These calculated values have been blurred a little, so none is exact.

Within approximate r²SCAN with hybrid band edges, the electron barrier for amorphous Ba0.6Ti0.4O1.4 on 4H-SiC (remark: a learned potential made the glass; this method failed a lab check: barrier for electrons) comes to 0.3 eV.
For Laᵢ migration in Si₃N₄ (P6₃/m, no. 176, β-phase, 3+ charge state), we find the approximate r²SCAN migration barrier (along [0 0 1]) to be about 0.1 eV.
We consider Taᵢ migration in GaN (P6₃mc, no. 186, wurtzite, 3+ charge state) (remark: In r2SCAN a form with the displaced host atom further from the guest, or the host further rearranged, lies up to 0.2 eV below the lowest compact form), for which the approximate r²SCAN upper bound on the migration barrier (in all three dimensions) is 1.3 eV.
Q: What is the approximate r²SCAN with hybrid band edges hole barrier for an a-Al₀.₉Si₀.₁N₁.₀₃/4H-SiC gate stack (remark: a learned potential made the glass)? A: about 0.00 eV.
Note on the 2D heterostructure BN/PtO₂: electron barrier from the lower sheet into the upper with approximate r²SCAN+rVV10 with HSE06 band edges is about 3.48 eV.
In the case of the As–vacancy pair (As(Ge)–V(Ge)) in alpha-Ge, the binding energy (positive if they attract) (As_Ge(+1) + v_Ge(-1) → As_Ge–v_Ge(0)) from approximate HSE06 is 1.13 eV.
Evaluating the electron barrier from the lower sheet into the upper for the 2D heterostructure MoSeS/ZrSeS with approximate r²SCAN+rVV10 with HSE06 band edges gives about 0.5 eV.
The approximate HSE06 with spin–orbit coupling data give the shift of the electron barrier for a-Ti₀.₃₃Si₀.₆₇/Si interface model 1 with Ga_Si in plane 4 (site 1, 4 Si in the first shell) as 0.6 eV.
According to approximate HSE06, the metastable transition level below conduction band (-2/-3) for an Al dopant on an Y site adjacent to an Y vacancy (Al(Y)–V(Y)) in cubic Y₂O₃ equals about 3.9 eV.
What does approximate HSE06 give for the transition level above valence band (0/-1) of a N dopant on an O site adjacent to a Nb dopant on a Hf site (N(O)–Nb(Hf)) in monoclinic HfO₂? about 4.33 eV.
If you need the transition level above valence band (+1/0) for a P dopant on a Ge site adjacent to an Y dopant on a Ge site (P(Ge)–Y(Ge)) in α-quartz GeO₂ (P3₁21, no. 152), approximate HSE06 gives about 1.60 eV.
System: Mo migration by the vacancy mechanism in Cu (Fm-3m, fcc, on Cu's site, paired with a vacancy of Cu); functional: approximate r²SCAN; solute-vacancy binding energy (positive if they attract): -0.1 eV.
We report the approximate HSE06 binding energy (positive if they attract) (Fermi level at the conduction band's bottom) for a N dopant on an O site adjacent to a Ga vacancy (N(O)–V(Ga)) in β-Ga₂O₃ (C2/m, no. 12) (remark: N_O–v_Ga(-4) may not be converged; N_O–v_Ga can rearrange into a lower defect; v_Ga can rearrange into a lower defect) as -0.94 eV.
Approximate HSE06 binding energy (positive if they attract) (between neutral defects) for a Be dopant on a Ga site adjacent to F at an interstitial site (Be(Ga)–Fᵢ) in wurtzite GaN (P6₃mc, no. 186) (remark: Be_Ga–F_i can rearrange into a lower defect; F_i can rearrange into a lower defect): about 2.7 eV.
For a Nb dopant on a Hf site adjacent to a Sr dopant on a Hf site (Nb(Hf)–Sr(Hf)) in monoclinic HfO₂ (P2₁/c, no. 14), the approximate r²SCAN lowest energy found relative to the nearest pair (charge -1, 4.54 Å apart) is 0.1 eV.
According to approximate r²SCAN+rVV10 with HSE06 band edges, the valence offset (film less substrate) for an orthorhombic GeF₂(100)/tetragonal Cu₂ZnGeS₄(001) stack equals -2.19 eV.
